Estimates for ideal, clean interfaces

1. Mo(110) on a rutile-structured SnO2(101) substrate: ML-predicted r2SCAN+rVV10 (remark: this method failed a lab check: a work of adhesion's change between two substrates) work of separation 3.83 J/m²
2. tetragonal Ba2CaWO6(110) with a cubic AlAs(110) overlayer: ML-predicted r2SCAN+rVV10 work of separation 1.21 J/m²